Estimates, from a fitted model

Columns: ML-estimated elastic constant C44 [GPa]; ML-estimated modulus of compression [GPa]; ML-estimated formation enthalpy [eV/atom]; ML-estimated melting point T_m [K]; ML-estimated Debye characteristic temperature [K]
Mn0.98Mg0.009Zn0.001Ca0.01CO3 = 44, 111, -1.86, 1300, 530
Sr7Pd2Pt2Pb4 = 20, 44.4, -0.70, 1200, 170
RbCd0.8Mg0.2F3 = 24, 61, -2.86, 1200, 320
Na6O(SeO4)2 = 22, 40.5, -1.63, 1000, 360
manganese disilicide = 120, 152, -0.28, 1500, 730
Sc3Ga4P3O18 = 62, 137, -2.89, 1700, 560
Nd0.5Y0.5 = 21, 37.0, -0.06, 1400, 180
SRh6O12 = 73, 198, -1.04, 1500, 430